Note that the room-temperature ML-estimated electron effective mass of the indium gallium cobalt oxide InGaCoO<sub>4</sub> is 0.35 free electron masses.